Neither calculated nor measured, every value below is a machine-learned model's estimate of what the named method would find. Some random noise has been added.

In the estimated HSE06 description of Sn at a site normally held by Zr adjacent to the Zr vacancy in monoclinic ZrO2, the pair binding strength (energy by which the neutral pair lies below its separate neutral constituents) is -0.4 eV.
The pair binding energy (energy of the isolated neutral defects minus that of the neutral pair) that estimated HSE06 assigns to Au substituting for Si and a single O interstitial on neighbouring sites in SiGe, ordered as zinc blende (the real alloy is random) is 0.9 eV.
Based on estimated r2SCAN+rVV10, the work of separation (relaxed separated slabs minus the joined interface, per unit area, with the impurity on its preferred side) for a film of W(110) on andalusite-type Al2SiO5(001) with an amount of F equivalent to 2/3 ML at the interface (remark: this method failed a lab check: a work of adhesion's change between two substrates) is estimated at 1.4 J/m2.
We report the estimated HSE06 overall cluster binding energy (all species neutral, positive when more stable than the fully separated parts) for a complex of one vacancy and one Be and three Te on adjoining lattice sites in Ge (Fd-3m) as 8.13 eV.
Next is N at a site normally held by Si at the buried interface of Ta3Sn (relaxed from COD 4123983)-covered Si(111) (remark: an idealized interface), where estimated r2SCAN puts the dopant segregation energy at -3.0 eV.
